Estimated by a model fitted to DFT

crystal & symmetry & case & theory & remark & result \\
\hline
4H-SiC & P63mc & Cl on C's site next to interstitial K & surrogate HSE06 & shallow levels aren't counted & (2+/+) defect level above the top of the valence band 2.03 eV \\
A-type lanthanum sesquioxide & - & $\mathrm{Be_{La}}$–$\mathrm{Sn_{La}}$ pair & estimated HSE06 & - & complex binding energy ($\mathrm{Be_{La}}^{-}$ + $\mathrm{Sn_{La}}^{+}$ -> ($\mathrm{Be_{La}}$-$\mathrm{Sn_{La}}$)$^{0}$, positive = bound) 0.51 eV \\
alpha-quartz GeO2 & P3121 & F on O's site next to Sr on Ge's site & ML-predicted HSE06 & - & complex binding energy ($\mathrm{F_{O}}^{+}$ + $\mathrm{Sr_{Ge}}^{0}$ -> ($\mathrm{F_{O}}$-$\mathrm{Sr_{Ge}}$)$^{+}$, positive = bound) 1.92 eV \\
bixbyite diindium trioxide & Ia$\bar{3}$, no. 206 & $\mathrm{Fe_{In}}$–$\mathrm{Sr_{In}}$ pair & surrogate HSE06 & shallow levels aren't counted & (0/−) defect level below the bottom of the conduction band 1.47 eV \\
B4 zinc monoxide & - & $\mathrm{Cu_{Zn}}$–$\mathrm{F_{i}}$ pair & surrogate HSE06 & shallow levels aren't counted & (+/0) defect level above the top of the valence band 0.19 eV \\
monoclinic hafnium(IV) oxide & - & $\mathrm{Be_{Hf}}$–$\mathrm{Ti_{Hf}}$ pair & ML-HSE06 & - & complex binding energy ($\mathrm{Be_{Hf}}^{2-}$ + $\mathrm{Ti_{Hf}}^{2-}$ -> ($\mathrm{Be_{Hf}}$-$\mathrm{Ti_{Hf}}$)$^{4-}$, positive = bound) -0.53 eV \\
alpha-quartz SiO2 & P3221 & As on Si's site next to K on Si's site & surrogate HSE06 & - & complex binding energy (neutral defects, positive = bound) 4.54 eV \\
α-gallium mononitride & - & $\mathrm{N_{i}}$–$\mathrm{O_{i}}$ pair & ML-predicted HSE06 & - & complex binding energy (neutral defects, positive = bound) 1.19 eV \\
beryllium monoxide & P6$_{3}$mc, no. 186 & diffusion of Be-site Nb via Be vacancies, wurtzite, q=+1 & surrogate r2SCAN & - & migration barrier 2.78 eV \\
α-Al2O3 & R-3c & Ga on Al's site next to interstitial Cl & ML-estimated HSE06 & - & complex binding energy ($\mathrm{Ga_{Al}}^{0}$ + $\mathrm{Cl_{i}}^{+}$ -> ($\mathrm{Ga_{Al}}$-$\mathrm{Cl_{i}}$)$^{+}$, positive = bound) 0.21 eV \\
Si3N4 & P63/m & In migration by the interstitial mechanism, β-phase, charge +3 & surrogate HSE06 & - & migration barrier 0.19 eV \\
zinc-blende SiGe & F$\bar{4}$3m, no. 216 & $\mathrm{Na_{Ge}}$–$\mathrm{V_{Ge}}$ pair, compositionally ordered alloy & estimated HSE06 & shallow levels aren't counted & (0/−) defect level above the top of the valence band 0.3 eV \\
hafnium zirconate & Pc, no. 7 & $\mathrm{B_{Zr}}$–$\mathrm{In_{Zr}}$ pair, compositionally ordered alloy & surrogate HSE06 & shallow levels aren't counted & (2−/4−) defect level below the bottom of the conduction band 0.17 eV \\
ZB gallium monoarsenide & - & $\mathrm{Hf_{Ga}}$–$\mathrm{V_{Ga}}$ pair & ML-estimated HSE06 & - & complex binding energy (neutral defects, positive = bound) 1.64 eV \\
monoclinic zirconium(IV) oxide & P2$_{1}$/c, no. 14 & Zr-site B neighboring a vanadium interstitial & estimated HSE06 & shallow levels aren't counted & (2−/3−) defect level above the top of the valence band 5.2 eV \\
zinc monosulfide & F$\bar{4}$3m, no. 216 & $\mathrm{Ru_{i}}$ migration, zinc-blende, q=0 & ML-HSE06 & - & migration barrier 1.01 eV \\
2H-aluminium nitride & - & $\mathrm{La_{Al}}$–$\mathrm{Sc_{Al}}$ pair & ML-estimated HSE06 & shallow levels aren't counted & (0/−) defect level above the top of the valence band 5.53 eV \\
2H-MoS2 & P63/mmc & Ga on Mo's site next to Ga on S's site & ML-predicted HSE06 & - & complex binding energy ($\mathrm{Ga_{Mo}}^{-}$ + $\mathrm{Ga_{S}}^{0}$ -> ($\mathrm{Ga_{Mo}}$-$\mathrm{Ga_{S}}$)$^{-}$, positive = bound) 1.27 eV \\
rutile SnO2 & P42/mnm & La on Sn's site next to interstitial Cr & surrogate HSE06 & - & complex binding energy ($\mathrm{La_{Sn}}^{-}$ + $\mathrm{Cr_{i}}^{2+}$ -> ($\mathrm{La_{Sn}}$-$\mathrm{Cr_{i}}$)$^{+}$, positive = bound) 1.31 eV \\
indium gallium zinc oxide & P2/m, no. 10 & $\mathrm{Sr_{In}}$–$\mathrm{W_{Zn}}$ pair, compositionally ordered alloy & estimated HSE06 & - & complex binding energy (neutral defects, positive = bound) 2.9 eV \\
HfSiO4 & I41/amd & Al on Si's site next to Lu on Si's site & estimated HSE06 & - & complex binding energy ($\mathrm{Al_{Si}}^{-}$ + $\mathrm{Lu_{Si}}^{-}$ -> ($\mathrm{Al_{Si}}$-$\mathrm{Lu_{Si}}$)$^{2-}$, positive = bound) -0.37 eV \\
cubic boron monoarsenide & F$\bar{4}$3m, no. 216 & $\mathrm{Na_{i}}$–$\mathrm{Na_{i}}$ pair & ML-HSE06 & - & complex binding energy ($\mathrm{Na_{i}}^{+}$ + $\mathrm{Na_{i}}^{+}$ -> ($\mathrm{Na_{i}}$-$\mathrm{Na_{i}}$)$^{2+}$, positive = bound) -0.3 eV \\
alpha-tin(II) oxide & P4/nmm, no. 129 & $\mathrm{W_{Sn}}$–$\mathrm{Cr_{i}}$ pair & ML-estimated HSE06 & - & complex binding energy ($\mathrm{W_{Sn}}^{0}$ + $\mathrm{Cr_{i}}^{0}$ -> ($\mathrm{W_{Sn}}$-$\mathrm{Cr_{i}}$)$^{0}$, positive = bound) 0.64 eV \\
elemental silicon-I & - & $\mathrm{Cl_{Si}}$–$\mathrm{Cr_{i}}$ pair & ML-predicted HSE06 & shallow levels aren't counted & (+/0) defect level below the bottom of the conduction band 0.14 eV \\
zinc monoselenide & F$\bar{4}$3m, no. 216 & diffusion of Zn-site Ni via Zn vacancies, zinc-blende, q=-3 & ML-HSE06 & - & migration barrier 1.28 eV \\
MgO & Fm-3m & interstitial C next to interstitial H & surrogate HSE06 & - & complex binding energy (neutral defects, positive = bound) 3.14 eV \\
Ge & Fd-3m & Cl migration by the interstitial mechanism, diamond-cubic, charge -1 & estimated r2SCAN & - & migration barrier 1.15 eV \\
zinc-blende aluminium arsenide & F$\bar{4}$3m, no. 216 & $\mathrm{P_{Al}}$–$\mathrm{Sn_{Al}}$ pair & ML-predicted HSE06 & shallow levels aren't counted & (2+/+) defect level above the top of the valence band 0.8 eV \\
rhombohedral lanthanum aluminium oxide & - & $\mathrm{P_{La}}$–$\mathrm{Cu_{i}}$ pair & ML-HSE06 & - & complex binding energy (neutral defects, positive = bound) 2.74 eV \\
bixbyite yttrium sesquioxide & - & $\mathrm{Cl_{O}}$–$\mathrm{S_{O}}$ pair & ML-estimated HSE06 & - & complex binding energy ($\mathrm{Cl_{O}}^{0}$ + $\mathrm{S_{O}}^{0}$ -> ($\mathrm{Cl_{O}}$-$\mathrm{S_{O}}$)$^{0}$, positive = bound) 0.32 eV \\
platinum & Fm$\bar{3}$m, no. 225 & $\mathrm{He_{i}}$ migration, fcc & ML-estimated r2SCAN & - & migration barrier 0.64 eV \\
CaF2 & Fm-3m & Ga on Ca's site next to Sr on Ca's site & estimated HSE06 & shallow levels aren't counted & (2+/+) defect level above the top of the valence band 0.53 eV \\